These calculated values have been blurred a little, so none is exact

compound  case  method  fixed-charge binding energy (q = +2) [eV]
baddeleyite-type HfO2  W_Hf substitutional defect next to substitutional Si on the Hf site  approximate HSE06  0.7